Na3LaY2Se6 (sodium lanthanum yttrium selenide) (C2/m, #12), Na interstitial (Na(i)); ML-r2SCAN+rVV10 with HSE06 band edges (remark: further charges may be stable); (0/1+) charge transition level above the VBM 2.66 eV
Ra3CaLa2Fe6O16 (Cc); ML-r2SCAN+U; shear modulus 56 GPa
P-3m1 MgCl2(0001) on Pmmn CrSBr(001); ML-r2SCAN+rVV10 with HSE06 band edges; valence-band offset (MgCl2 minus CrSBr) -1.99 eV
amorphous B64Ga24Ti12; ML-DFT (r2SCAN) (remark: a learned potential made the glass; the modulus is about 15% above a fully relaxed glass's); elastic modulus 174 GPa